Calculated results with some random noise added

{"formula": "alpha-quartz silica", "sg": "P3_221", "case": "(F_O–F_O) defect complex", "xc": "approximate HSE06", "pairing energy for F_O (q = +1) + F_O (q = +1) ⇌ (F_O–F_O) (q = +2) (energy released on pairing) [eV]": -0.84}
{"formula": "HfO2", "sg": "Pca21", "case": "Zr on Hf's site next to a vacancy of O", "xc": "approximate HSE06", "pairing energy for Zr_Hf (q = 0) + Va_O (q = 0) ⇌ (Zr_Hf–Va_O) (q = 0) (energy released on pairing) [eV]": -0.27}
{"formula": "periclase (magnesium oxide)", "case": "(N_O–F_O) defect complex", "xc": "approximate HSE06", "remark": "F_O–N_O(+4) may not be converged; N_O(+4) may not be converged", "pairing energy for p-type limit, EF = Ev (energy released on pairing) [eV]": -1.12}
{"formula": "4H-silicon carbide", "case": "(Va_C–Va_C) defect complex", "xc": "approximate HSE06", "pairing energy for Va_C (q = -1) + Va_C (q = -1) ⇌ (Va_C–Va_C) (q = -2) (energy released on pairing) [eV]": 2.1}
{"formula": "β-Si3N4", "sg": "P63/m", "case": "B on Si's site next to a vacancy of N", "xc": "approximate HSE06", "pairing energy for neutral pair from neutral constituents (energy released on pairing) [eV]": 4.71}
{"formula": "corundum (alumina)", "case": "(Zn_Al–Ge_Al) defect complex", "xc": "approximate HSE06", "pairing energy for neutral pair from neutral constituents (energy released on pairing) [eV]": 6.03}
{"formula": "wurtzite gallium nitride", "sg": "P6_3mc", "case": "(Mn_Ga–As_N) defect complex", "xc": "approximate HSE06", "pairing energy for n-type limit, EF = Ec (energy released on pairing) [eV]": -0.46}
{"formula": "diamond cubic silicon", "sg": "Fd-3m", "case": "(Se_Si–Sb_Si) defect complex", "xc": "approximate HSE06", "pairing energy for Sb_Si (q = +1) + Se_Si (q = +1) ⇌ (Sb_Si–Se_Si) (q = +2) (energy released on pairing) [eV]": -0.5}
{"formula": "w-aluminum nitride", "case": "(N_i–Ge_Al) defect complex", "xc": "approximate HSE06", "remark": "the host may rearrange around Ge_Al–N_i(-4); Ge_Al–N_i(-4) may not be converged", "pairing energy for n-type limit, EF = Ec (energy released on pairing) [eV]": 0.33}
{"formula": "bixbyite indium oxide", "sg": "Ia-3", "case": "(Va_In–F_O) defect complex", "xc": "approximate HSE06", "remark": "the host may rearrange around F_O–v_In(+2); the host may rearrange around v_In(+1)", "pairing energy for F_O (q = +1) + Va_In (q = +1) ⇌ (F_O–Va_In) (q = +2) (energy released on pairing) [eV]": 0.88}
{"formula": "carbon", "sg": "Fd-3m", "case": "(N_C–N_C) defect complex", "xc": "approximate HSE06", "pairing energy for neutral pair from neutral constituents (energy released on pairing) [eV]": 3.6}
{"formula": "cubic indium phosphide", "sg": "F-43m", "case": "(Mg_In–C_P) defect complex", "xc": "approximate HSE06", "pairing energy for neutral pair from neutral constituents (energy released on pairing) [eV]": 0.08}
{"formula": "IGZO", "sg": "P2/m", "case": "(Sn_Ga–Li_Zn) defect complex, ordered alloy", "xc": "approximate HSE06", "pairing energy for Li_Zn (q = +1) + Sn_Ga (q = +1) ⇌ (Li_Zn–Sn_Ga) (q = +2) (energy released on pairing) [eV]": -0.06}
{"formula": "α-quartz GeO2", "sg": "P3121", "case": "Hf on Ge's site next to a vacancy of O", "xc": "approximate HSE06", "pairing energy for Hf_Ge (q = 0) + Va_O (q = +2) ⇌ (Hf_Ge–Va_O) (q = +2) (energy released on pairing) [eV]": 1.02}
{"formula": "anatase titanium dioxide", "case": "(Va_Ti–Va_O) defect complex", "xc": "approximate HSE06", "remark": "the host may rearrange around v_O–v_Ti(+1); the host may rearrange around v_Ti(-1)", "pairing energy for Va_O (q = +2) + Va_Ti (q = -1) ⇌ (Va_O–Va_Ti) (q = +1) (energy released on pairing) [eV]": 1.15}
{"formula": "c-boron nitride", "case": "(Va_N–Mg_B) defect complex", "xc": "approximate HSE06", "remark": "v_N can rearrange into a lower defect", "pairing energy for Mg_B (q = -1) + Va_N (q = +2) ⇌ (Mg_B–Va_N) (q = +1) (energy released on pairing) [eV]": 3.75}